# Learned estimates of DFT results for possibly hypothetical materials (not first-principles results)

Compound, Theory, Remark, Result
BeS(110) covered by InAs(110), ML-r²SCAN+rVV10 with HSE06 band edges, -, ΔE_v (InAs relative to BeS) 1.7 eV
P42/mnm SnO2(100) on Cmcm DyCl3(001), ML-r²SCAN+rVV10 with HSE06 band edges, 4f levels left out, ΔE_v (SnO2 relative to DyCl3) -0.9 eV
Nd2O3(0001) covered by BaTiF6(11-20), ML-r²SCAN+rVV10 with HSE06 band edges, 4f levels left out, ΔE_v (BaTiF6 relative to Nd2O3) -3.9 eV
Rb2O(111) covered by MgF2(101), ML-r²SCAN+rVV10 with HSE06 band edges, -, ΔE_v (MgF2 relative to Rb2O) -7.1 eV
MoSe2(0001) covered by Xe(110), ML-r²SCAN+rVV10 with HSE06 band edges, -, ΔE_v (Xe relative to MoSe2) -2.7 eV
hexagonal MoTe2(0001) covered by cubic C(111), ML-r²SCAN+rVV10 with HSE06 band edges, -, ΔE_v (C relative to MoTe2) -1.0 eV
Ca4P2O(110) covered by PrSF(001), ML-r²SCAN+rVV10 with HSE06 band edges, 4f levels left out, ΔE_v (PrSF relative to Ca4P2O) -2.3 eV
Ba2MgWO6(100) covered by Mg2Si(111), ML-r²SCAN+rVV10 with HSE06 band edges, -, ΔE_v (Mg2Si relative to Ba2MgWO6) 3.9 eV
Si(111) covered by LaNbO4(22-1), ML-r²SCAN+rVV10 with HSE06 band edges, -, ΔE_v (LaNbO4 relative to Si) -3.9 eV
cubic BN(110) covered by RbTmO2(0001), ML-r²SCAN+rVV10 with HSE06 band edges, 4f levels left out, ΔE_v (RbTmO2 relative to BN) 3.5 eV
Sr4As2O(001) covered by hexagonal BN(0001), ML-r²SCAN+rVV10 with HSE06 band edges, -, ΔE_v (BN relative to Sr4As2O) -3.3 eV
Si(100) covered by PbBrF(001), ML-r²SCAN+rVV10 with HSE06 band edges, -, ΔE_v (PbBrF relative to Si) -2.3 eV